Rough figures, taken from calculations and perturbed at random

| Formula | Space group | Case | Method | Remark | Result |
|---|---|---|---|---|---|
| α-quartz SiO2 | - | interstitial Cu beside Sn at a Si site | approximate HSE06 | - | +2/+1 level, VBM-referenced 1.72 eV |
| MoS2 | P63/mmc | As migration by the interstitial mechanism, bulk 2H, charge +1, unpaired electrons: 2 | approximate r2SCAN | r2SCAN's barrier changed by -0.21 eV from the smaller supercell to the larger, so it may not be converged in the cell's size; If the spin changes on the way, to 0 unpaired electrons, the barrier in r2SCAN could be as low as 0.26 eV; If the spin changes on the way, to 0 unpaired electrons, the barrier in HSE06 could be as low as 0.18 eV | migration barrier (within the (0 0 1) plane) 0.33 eV |
| SiC | P63mc | Cr(i) in charge state +1, 4H, unpaired electrons: 1 | approximate HSE06 | If the spin changes on the way, to 3 unpaired electrons, the barrier in r2SCAN could be as low as 3.01 eV; If the spin changes on the way, to 3 unpaired electrons, the barrier in HSE06 could be as low as 3.01 eV; If the spin changes on the way, to 5 unpaired electrons, the barrier in r2SCAN in the smaller cell could be as low as 3.12 eV | migration barrier (within the (0 0 1) plane) 3.26 eV |
| wurtzite ZnO | - | Sn_Zn substitution beside substitutional Cu on the Zn sublattice | approximate HSE06 | - | complex binding energy for total charge +2 -0.07 eV |
| AlN | P63mc | Zr atom at an interstitial site with charge +2, wurtzite | approximate HSE06 | - | migration barrier (within the (0 0 1) plane) 2.15 eV |
| α-Al2O3 | - | substitutional Ti on the Al sublattice paired with a Zr_Al substitution | approximate HSE06 | - | fixed-charge binding energy for Ti_Al(0) + Zr_Al(+1) → Ti_Al–Zr_Al(+1) -0.1 eV |
| germanium | - | Bi_Ge-V_Ge complex | approximate HSE06 | - | stabilization energy of the pair in Bi_Ge(+1) + v_Ge(-4) → Bi_Ge–v_Ge(-3) 1.89 eV |
| AlAs | - | C_i with charge 0, zinc-blende, unpaired electrons: 2 | approximate HSE06 | The search reached its limit of time before it had tried every likely hop, so a lower path is likelier than usual; If the spin changes on the way, to 0 unpaired electrons, the barrier in r2SCAN could be as low as 0.93 eV; If the spin changes on the way, to 0 unpaired electrons, the barrier in HSE06 could be as low as 0.80 eV | migration energy (in all three dimensions) 1.3 eV |